According to ML-r2SCAN+rVV10 with HSE06 band edges, the Cu3Au(111)/1L-PtSe2 junction (remark: this method failed a lab check) has a barrier height ΦBn of 0.87 eV.
According to ML-r2SCAN+rVV10 with HSE06 band edges, the NbSe2/1L-WSSe (S side down) junction (remark: this method failed a lab check) has a barrier height ΦBn of 1.48 eV.
According to ML-r2SCAN+rVV10 with HSE06 band edges, the As(0001)/1L-Bi2Te3 junction (remark: this method failed a lab check) has a barrier height ΦBn of -0.57 eV.
At the ML-r2SCAN+rVV10 with HSE06 band edges level, the Zn(0001)/1L-WSi2N4 junction (remark: this method failed a lab check) shows a barrier height ΦBn of 0.96 eV.
According to ML-r2SCAN+rVV10 with HSE06 band edges, the Ti3C2Cl2/1L-α-In2Se3 (octahedral In down) junction (remark: this method failed a lab check) has a barrier height ΦBn of -0.19 eV.
According to ML-r2SCAN+rVV10 with HSE06 band edges, monolayer SnS2 on Rh(110) (remark: this method failed a lab check) has a barrier height ΦBn of 0.61 eV.
According to ML-r2SCAN+rVV10 with HSE06 band edges, the TiTe2/1L-ZrS2 junction (remark: this method failed a lab check) has a barrier height ΦBn of 0.28 eV.
According to ML-r2SCAN+rVV10 with HSE06 band edges, the Pt3Sn(111)/1L-GeSe junction (remark: this method failed a lab check) has a barrier height ΦBn of 1.09 eV.
According to ML-r2SCAN+rVV10 with HSE06 band edges, the Ru(10-11)/1L-α-In2Se3 (tetrahedral In down) junction (remark: this method failed a lab check) has a barrier height ΦBn of 0.25 eV.
According to ML-r2SCAN+rVV10 with HSE06 band edges, monolayer α-In2Se3 (octahedral In down) on NiSi2(110) (remark: this method failed a lab check) has a barrier height ΦBn of -0.37 eV.
According to ML-r2SCAN+rVV10 with HSE06 band edges, monolayer ZrS2 on ZrSiTe (remark: this method failed a lab check) has a barrier height ΦBn of 0.29 eV.
According to ML-r2SCAN+rVV10 with HSE06 band edges, the PdTe2/1L-ZrS3 junction (remark: this method failed a lab check) has a barrier height ΦBn of 0.25 eV.
At the ML-r2SCAN+rVV10 with HSE06 band edges level, monolayer ZrSe2 on Ti2CCl2 (remark: this method failed a lab check) shows a barrier height ΦBn of 0.23 eV.
According to ML-r2SCAN+rVV10 with HSE06 band edges, the VTe2/1L-WS2 junction (remark: this method failed a lab check) has a barrier height ΦBn of 1.06 eV.
At the ML-r2SCAN+rVV10 with HSE06 band edges level, monolayer GeSe on Os(10-10) (remark: this method failed a lab check) shows a barrier height ΦBn of 0.76 eV.
At the ML-r2SCAN+rVV10 with HSE06 band edges level, the Cd(10-10)/1L-PtTe2 junction (remark: this method failed a lab check) shows a barrier height ΦBn of 0.66 eV.